Output of a DFT surrogate for possibly hypothetical materials (not first-principles results):

Calculations on Ag2CaGe2Te4 (R-3m, #166) with ML-r²SCAN+rVV10 (remark: without LO-TO splitting) yield a highest Γ-point phonon frequency of 194 cm-1.

Calculations on YNiO3 (P1) with ML-r²SCANh (remark: without LO-TO splitting) yield a highest Γ-point phonon frequency of 637 cm-1.

With ML-r2SCAN meta-GGA, we obtain for LaNi2 (I4/mmm, #139) (remark: without LO-TO splitting) a highest Γ-point phonon frequency of 212 cm-1.

With ML-r2SCAN meta-GGA, we obtain for RaIr2P2 (P3221, #154) (remark: without LO-TO splitting) a highest Γ-point phonon frequency of 481 cm-1.